Compound & Space group & Functional & Result \\
\hline
Pr$_{4}$Zn$_{7}$Cu$_{7}$GePd & P$\bar{4}$m2, No. 115 & ML-r2SCAN, from the Fermi surface & mean plasma energy ħω_p 4.10 eV \\
InNi$_{2}$SrSi & P222$_{1}$, No. 17 & ML-r²SCAN & plasma energy ħω_p 4.13 eV \\
Ca$_{2}$HfP$_{3}$Ru$_{2}$Pt$_{2}$ & R3m, No. 160 & ML-r²SCAN & plasma energy ħω_p 3.46 eV \\
Y$_{10}$C$_{2}$Se$_{7}$S & I4/mcm, No. 140 & ML-r²SCAN & plasma energy ħω_p 3.44 eV \\